# Machine-learning estimates for real and hypothetical materials (not first-principles results)

rhombohedral Y<sub>4</sub>Rh<sub>3</sub>Sn (R-3m), (0001) slab; ML-r2SCAN; energy of adsorption of CH<sub>3</sub> (r²SCAN meta-GGA) 0.15 eV
ZrO<sub>2</sub>/Au<sub>3</sub>Si interface; ML-r2SCAN (remark: a learned potential made the glass); unrelaxed work of adhesion 1.32 J/m²
a-Pb<sub>0.53</sub>Bi<sub>0.36</sub>Zr<sub>0.11</sub>O<sub>1.29</sub>; ML-r²SCAN+rVV10 (remark: a learned potential made the glass); Young's modulus 34.5 GPa
ScB<sub>12</sub>(111)/Ge(100) interface; ML-r²SCAN+rVV10 with HSE06 band edges (remark: this method failed a lab check); Φ<sub>Bn</sub> 0.65 eV